Estimates, from a fitted model

# ML-estimated Debye temperature [K]; ML-estimated bulk modulus [GPa]
ZrW2Se8, 166 23.4
Lu2ZrSn intermetallic, 224 74
TaCu2 intermetallic, 333 180
Ba2H6Ir, 244 40.7
Zr2Fe0.8Ni0.2 intermetallic, 249 105
Pr3LaTe3As5, 250 68
GeAu3, 146 125
Gd6LaO12 (gadolinium lanthanum oxide), 379 140
Zr2.24Sn0.76Ni2 intermetallic, 338 145
V3Co intermetallic, 535 204
LaNi4Cd12 intermetallic, 231 80
Dy(CoAl2)4 intermetallic, 531 127
Y3Au intermetallic (Pnma), 184 55
Fe2InNi intermetallic, 297 131
Bi2Na2GdS2O4, 257 53
Ce3Ga3Pb4 intermetallic, 188 59